- Au1 Ca2 Ir1 in Amm2, No. 38: ML-r2SCAN Im ε_inter at ħω = 1.25 eV 20.2